Surrogate-model predictions for materials that may not exist:

Within ML-r2SCAN+rVV10, C2H8Cl6CuNZr (space group P21/c) is found to have a hole mass of 21.0 m_e.
Cs4Ag8P4Br21Cl3 (space group R3) was studied in ML-r2SCAN+rVV10, where its hole mass equals 1.86 m_e.